Machine-learning estimates for known or invented materials:

Formula & Symmetry & Method & Estimated band gap [eV] \\
\hline
SnZnK$_{2}$Se$_{4}$ & Fddd & ML-hybrid DFT (HSE06) & 2.66 \\
Al$_{2}$ScLa$_{3}$O$_{9}$ & P$\bar{3}$c1 & ML-hybrid DFT (HSE06) & 5.47 \\
AgGeF$_{6}$ & P$\bar{1}$ & ML-hybrid DFT (HSE06) & 3.00 \\
K2Gd3YCl8 & P-1 & ML-hybrid DFT (HSE06) & 1.07 \\
ThLiRbS$_{3}$ & P2$_{1}$ & ML-hybrid DFT (HSE06) & 3.76 \\
zinc indium selenide & P$\bar{4}$2m & ML-hybrid DFT (HSE06) & 1.81 \\
GaHf2SbO8 & Cc & ML-G0W0 with spin-orbit coupling & 5.21 \\
C$_{8}$H$_{24}$Ag$_{5}$N$_{34}$ & P2$_{1}$/c & ML-hybrid DFT (HSE06) & 1.30 \\
TcHfCsS$_{4}$ & Imma & ML-hybrid DFT (HSE06) & 1.29 \\
AlCa$_{2}$N$_{2}$Cl & Pnma & ML-DD-RSH-CAM & 4.83 \\
Sn$_{5}$Co$_{4}$ & Pnma & ML-hybrid DFT (HSE06) & 0.00 \\
Ag$_{3}$ScP$_{2}$O$_{8}$ & C2/m & ML-hybrid DFT (HSE06) & 3.41 \\
Ta$_{4}$La$_{2}$LiCs$_{3}$O$_{15}$ & P2$_{1}$ & ML-hybrid DFT (HSE06) & 4.01 \\
FrAsH$_{2}$ & P$\bar{3}$m1 & ML-hybrid DFT (HSE06) & 2.10 \\
PuRb$_{2}$O$_{2}$Cl$_{4}$ & C2/m & ML-hybrid DFT (HSE06) & 2.86 \\
Cu2ZnSiSe2S2 & C2 & ML-DD-r2SCANH with spin-orbit coupling & 2.23 \\
FeH$_{26}$C$_{16}$N$_{10}$O$_{10}$ & P2$_{1}$ & ML-hybrid DFT (HSE06) & 3.09 \\
TaSnGaTe$_{2}$ & Cc & ML-hybrid DFT (HSE06) & 0.17 \\
Y$_{2}$LaSi$_{6}$N$_{11}$ & P4bm & an ML model of an optimally tuned hybrid with spin-orbit coupling & 4.94 \\
V$_{3}$Sn$_{5}$O$_{12}$Cl & P6$_{3}$/m & ML-hybrid DFT (HSE06) & 3.13 \\
AgSn$_{2}$Te$_{2}$ & R32 & ML-hybrid DFT (HSE06) & 0.00 \\
Hf$_{2}$Ge$_{2}$Br$_{9}$Cl$_{3}$ & P3m1 & ML-hybrid DFT (HSE06) & 3.60 \\
SnMgLi$_{2}$Se$_{4}$ & P2/m & ML-HSE06 with spin-orbit coupling & 0.58 \\
GaAlMg$_{3}$O$_{6}$ & R3m & ML-HSEsol & 4.74 \\